{"formula": "Ca7Sb2O17", "sg": "#99", "xc": "ML-DFT-r2SCAN", "h⁺ polaron eff. mass [mₑ]": 9.9}
{"formula": "Cs3ZnCdInSe5", "sg": "#1", "xc": "ML-DFT-r2SCAN", "h⁺ polaron eff. mass [mₑ]": 3.60}
{"formula": "CaPdTeO6", "sg": "C2/m", "xc": "ML-DFT-r2SCAN", "h⁺ polaron eff. mass [mₑ]": 9.0}
{"formula": "NpFeNiNO3", "sg": "#5", "xc": "ML-DFT-r2SCAN", "h⁺ polaron eff. mass [mₑ]": 5.6}
{"formula": "wurtzite-derived Zn3MoN4", "xc": "ML-DFT-r2SCAN", "h⁺ polaron eff. mass [mₑ]": 1.54}
{"formula": "SmScS3", "sg": "#35", "xc": "ML-r2SCAN+rVV10 and r2SCAN", "h⁺ polaron eff. mass [mₑ]": 0.75}
{"formula": "YOSe", "sg": "#64", "xc": "ML-DFT-r2SCAN", "h⁺ polaron eff. mass [mₑ]": 0.75}
{"formula": "AuInS2", "sg": "#166", "xc": "ML-DFT-r2SCAN", "h⁺ polaron eff. mass [mₑ]": 0.83}
{"formula": "La2MgH8", "sg": "#71", "xc": "ML-DFT-r2SCAN", "h⁺ polaron eff. mass [mₑ]": 0.88}
{"formula": "Y2CBr2", "sg": "R-3m", "xc": "ML-r2SCAN+rVV10 and r2SCAN", "h⁺ polaron eff. mass [mₑ]": 3.43}
{"formula": "Ge3Pd2Se2S6", "sg": "#12", "xc": "ML-r2SCAN+rVV10 and r2SCAN", "h⁺ polaron eff. mass [mₑ]": 1.43}
{"formula": "Y2As2Se3O3", "sg": "#1", "xc": "ML-r2SCAN+rVV10 and r2SCAN", "h⁺ polaron eff. mass [mₑ]": 0.96}
{"formula": "LaInTeS2", "sg": "I41md", "xc": "ML-r2SCAN+rVV10 and r2SCAN", "h⁺ polaron eff. mass [mₑ]": 1.25}
{"formula": "MgTlAs", "sg": "#11", "xc": "ML-DFT-r2SCAN", "h⁺ polaron eff. mass [mₑ]": 0.44}
{"formula": "ThO2", "sg": "Pnma", "xc": "ML-DFT-r2SCAN", "h⁺ polaron eff. mass [mₑ]": 3.32}
{"formula": "ZnRh2O4", "sg": "#5", "xc": "ML-DFT-r2SCAN", "h⁺ polaron eff. mass [mₑ]": 3.47}
{"formula": "RbIO3", "sg": "R3c", "xc": "ML-DFT-r2SCAN", "h⁺ polaron eff. mass [mₑ]": 2.88}
{"formula": "BiSCl", "sg": "#62", "xc": "ML-r2SCAN+rVV10 and r2SCAN", "h⁺ polaron eff. mass [mₑ]": 1.81}
{"formula": "MgAl2SnN4", "sg": "#3", "xc": "ML-DFT-r2SCAN", "h⁺ polaron eff. mass [mₑ]": 2.49}
{"formula": "ZnSn4O10", "sg": "#1", "xc": "ML-DFT-r2SCAN", "h⁺ polaron eff. mass [mₑ]": 10.9}
{"formula": "AcSe3", "sg": "#11", "xc": "ML-r2SCAN+rVV10 and r2SCAN", "h⁺ polaron eff. mass [mₑ]": 1.73}
{"formula": "CuZnSb2O8", "sg": "#15", "xc": "ML-DFT-r2SCAN", "h⁺ polaron eff. mass [mₑ]": 4.9}
{"formula": "Na3Li2Gd2Er3O10", "sg": "#1", "xc": "ML-DFT-r2SCAN", "h⁺ polaron eff. mass [mₑ]": 8.5}
{"formula": "HfOS", "sg": "P213", "xc": "ML-DFT-r2SCAN", "h⁺ polaron eff. mass [mₑ]": 1.40}